Surrogate-model predictions

Compound, Space group, System, Theory, Result
diamond cubic Si, Fd-3m, Y on Si's site next to interstitial C, estimated HSE06, binding energy Eb for Y(Si) (q = 0) + C(i) (q = +1) → (Y(Si)-C(i)) (q = +1) (positive if bound) 1.47 eV
α-Al2O3, -, Ni–Ga defect pair (Ni(i)–Ga(Al)), ML-estimated HSE06, binding energy Eb for Ga(Al) (q = 0) + Ni(i) (q = +1) → (Ga(Al)-Ni(i)) (q = +1) (positive if bound) 0.11 eV
fluorite CaF2, -, Na–C defect pair (Na(i)–C(F)), ML-predicted HSE06, binding energy Eb for C(F) (q = +1) + Na(i) (q = +1) → (C(F)-Na(i)) (q = +2) (positive if bound) 0.05 eV
ZnTe, F-43m, O on Te's site next to interstitial Zn, surrogate HSE06, binding energy Eb for O(Te) (q = 0) + Zn(i) (q = +2) → (O(Te)-Zn(i)) (q = +2) (positive if bound) 0.38 eV